## LiMnSnO4 [C2/m, No. 12]
ML-r2SCAN results
G-modulus: 57 GPa

## BiSb2N5F16 [Fm-3m, No. 225]
ML-r2SCAN+rVV10 results
G-modulus: 7.4 GPa